# Properties predicted by machine learning (not first-principles results)

RbMgAs (F-43m, no. 216); ML-DFT (r2SCAN); total infrared intensity 641 km/mol
GaAl4Sb5 (Imm2); ML-r2SCAN+rVV10 and r2SCAN; total infrared intensity 1822 km/mol